ML estimates for real and hypothetical materials (not calculations)

tetragonal TiB (No. 141) | ML-r2SCAN | vibrational free energy at 1000 K: -137 meV/atom
Cs8Hf3SiH9N21O (P21/c) | ML-r2SCAN | vibrational free energy at 1000 K: -174 meV/atom
monoclinic Ag2CdSiSe3S (No. 8) | ML-r²SCAN+rVV10 | vibrational free energy at 1000 K: -461 meV/atom
triclinic Zn2Sn2Sb4AsP (No. 2) | ML-r²SCAN+rVV10 | vibrational free energy at 1000 K: -458 meV/atom
tetragonal YFe4B4 (No. 137) | ML-r2SCAN | vibrational free energy at 1000 K: -197 meV/atom
orthorhombic Sc3Fe2Si3 (No. 63) | ML-r2SCAN | vibrational free energy at 1000 K: -286 meV/atom
monoclinic Cd4H4O4N2 (No. 14) | ML-r²SCAN+rVV10 | vibrational free energy at 1000 K: -147 meV/atom
BaCsCrF6 (P3m1) | ML-r²SCAN+U | vibrational free energy at 1000 K: -344 meV/atom
Sr2YAgSe4 (P2/m) | ML-r2SCAN | vibrational free energy at 1000 K: -498 meV/atom
HgAs2S4 (P21/c) | ML-r2SCAN | vibrational free energy at 1000 K: -409 meV/atom
BiSI (Pnma) | ML-r²SCAN+rVV10 | vibrational free energy at 1000 K: -510 meV/atom
WHf2 (I4/mmm) | ML-r2SCAN | vibrational free energy at 1000 K: -470 meV/atom
hexagonal Ba3Li4In2Se10 (No. 187) | ML-r²SCAN+rVV10 | vibrational free energy at 1000 K: -452 meV/atom
CaY2Se4 (I-42d) | ML-r²SCAN+rVV10 | vibrational free energy at 1000 K: -430 meV/atom
tetragonal YAg2O4 (No. 88) | ML-r2SCAN | vibrational free energy at 1000 K: -247 meV/atom
VP3 (Imm2) | ML-r2SCAN | vibrational free energy at 1000 K: -217 meV/atom
AgInSnSe4 (I-4) | ML-r2SCAN | vibrational free energy at 1000 K: -487 meV/atom
rhombohedral NbMo4 (No. 166) | ML-r2SCAN | vibrational free energy at 1000 K: -340 meV/atom
CuZr7O16 (P1) | ML-r²SCAN+rVV10 | vibrational free energy at 1000 K: -200 meV/atom
monoclinic Ca3AlCd7P25 (No. 4) | ML-r2SCAN | vibrational free energy at 1000 K: -326 meV/atom
CsSmGeSe4 (P212121) | ML-r²SCAN+rVV10 | vibrational free energy at 1000 K: -486 meV/atom
monoclinic CoAs3Au2O6 (No. 8) | ML-r²SCAN+rVV10 | vibrational free energy at 1000 K: -293 meV/atom
cubic V6Mg23 (No. 225) | ML-r2SCAN | vibrational free energy at 1000 K: -345 meV/atom
hexagonal Lu2(HPO3)3 (No. 176) | ML-r2SCAN | vibrational free energy at 1000 K: -132 meV/atom